Estimated by a model fitted to DFT

tetragonal rutile tin(IV) oxide, calcium-indium pair (CaSn–InSn) by ML-estimated HSE06 hybrid DFT -> binding energy (positive if they attract) (between neutral defects) 0.95 eV
zinc monoselenide (ZnSe) (space group F-43m), zirconium hopping between interstitial positions, zinc-blende, q=+2 by ML-predicted r2SCAN meta-GGA -> migration barrier 1.28 eV
wurtzite aluminium nitride, carbon-oxygen pair (C_N–O_i) by ML-predicted HSE06 hybrid DFT -> binding energy (positive if they attract) (C_N(+1) + O_i(0) → C_N–O_i(+1)) 2.01 eV
monoclinic gallium sesquioxide, vacancy-manganese pair (V_O–Mn_i) by ML-predicted HSE06 hybrid DFT -> binding energy (positive if they attract) (between neutral defects) 0.59 eV
polar orthorhombic hafnium(IV) oxide (space group Pca2_1), oxygen-hafnium pair (O_Hf–Hf_i) by ML-predicted HSE06 hybrid DFT -> binding energy (positive if they attract) (O_Hf(-3) + Hf_i(+2) → O_Hf–Hf_i(-1)) 5.38 eV
hafnium(IV) silicate (HfSiO4) (space group I4_1/amd), nitrogen-nickel pair (NO–NiHf) by ML-predicted HSE06 hybrid DFT (remark: shallow levels aren't counted) -> transition level above valence band (+3/+2) 1.16 eV
β-Si3N4 (space group P63/m), Fe on Si's site next to interstitial Na by ML-estimated HSE06 hybrid DFT -> binding energy (positive if they attract) (Fe_Si(-2) + Na_i(-1) → Fe_Si–Na_i(-3)) 0.17 eV
h-boron nitride, gallium-nickel pair (Ga_B–Ni_i) by ML-estimated HSE06 hybrid DFT -> binding energy (positive if they attract) (Ga_B(0) + Ni_i(+2) → Ga_B–Ni_i(+2)) 0.52 eV
4H-SiC (space group P63mc), Sc on Si's site next to interstitial N by ML-predicted HSE06 hybrid DFT -> binding energy (positive if they attract) (Sc_Si(-1) + N_i(+1) → Sc_Si–N_i(0)) 1.2 eV
rhombohedral LaAlO3 (space group R-3c), Mo on Al's site next to interstitial H by ML-HSE06 hybrid DFT -> binding energy (positive if they attract) (between neutral defects) 1.78 eV
monoclinic zirconium(IV) oxide, germanium-oxygen pair (GeZr–OZr) by ML-HSE06 hybrid DFT (remark: shallow levels aren't counted) -> transition level above valence band (-1/-2) 3.31 eV
alpha-quartz silicon(IV) oxide, sulfur-iron pair (S_O–Fe_i) by ML-predicted HSE06 hybrid DFT (remark: shallow levels aren't counted) -> transition level below conduction band (+1/0) 3.51 eV
wurtzite gallium mononitride, aluminum-niobium pair (AlGa–NbGa) by estimated HSE06 hybrid DFT (remark: shallow levels aren't counted) -> transition level above valence band (+2/+1) 2.08 eV
cubic zinc telluride, silicon-zirconium pair (SiZn–ZrZn) by ML-predicted HSE06 hybrid DFT -> binding energy (positive if they attract) (Fermi level at the conduction band's bottom) 0.26 eV
rutile germanium(IV) oxide (space group P4_2/mnm), barium-zinc pair (BaGe–ZnGe) by estimated HSE06 hybrid DFT (remark: shallow levels aren't counted) -> transition level above valence band (-1/-2) 1.53 eV
bixbyite In2O3 (space group Ia-3), Ca on In's site next to interstitial Fe by ML-estimated HSE06 hybrid DFT -> binding energy (positive if they attract) (Ca_In(-1) + Fe_i(+1) → Ca_In–Fe_i(0)) 0.73 eV
cuprite red copper oxide, niobium-vacancy pair (NbCu–VO) by ML-HSE06 hybrid DFT -> binding energy (positive if they attract) (Nb_Cu(+1) + v_O(0) → Nb_Cu–v_O(+1)) 0.19 eV
sinoite (disilicon dinitride oxide), magnesium-beryllium pair (Mg_Si–Be_i) by ML-estimated HSE06 hybrid DFT -> binding energy (positive if they attract) (Fermi level at the valence band's top) 1.13 eV
cubic diamond (carbon), silicon-nickel pair (Si_C–Ni_i) by ML-estimated HSE06 hybrid DFT -> binding energy (positive if they attract) (between neutral defects) 0.25 eV
diamond-cubic germanium (space group Fd-3m), lithium-sodium pair (Li_i–Na_i) by surrogate HSE06 hybrid DFT -> binding energy (positive if they attract) (Li_i(+1) + Na_i(+1) + 2 e⁻ → Li_i–Na_i(0)) 0.05 eV
zinc-blende GaAs (space group F-43m), Br on As's site next to Zn on Ga's site by ML-estimated HSE06 hybrid DFT -> binding energy (positive if they attract) (between neutral defects) 1.71 eV
rocksalt magnesium monoxide, sulfur-strontium pair (SO–SrMg) by ML-HSE06 hybrid DFT -> binding energy (positive if they attract) (S_O(+2) + Sr_Mg(+1) → S_O–Sr_Mg(+3)) 0.67 eV
InGaZnO4 (space group P2/m), Al on Ga's site next to Li on In's site, an ordered alloy by ML-predicted HSE06 hybrid DFT -> binding energy (positive if they attract) (Al_Ga(0) + Li_In(-2) → Al_Ga–Li_In(-2)) 0.02 eV
alpha-aluminum(III) oxide, copper-sodium pair (Cu_i–Na_i) by surrogate HSE06 hybrid DFT (remark: shallow levels aren't counted) -> transition level above valence band (+2/0) 6.52 eV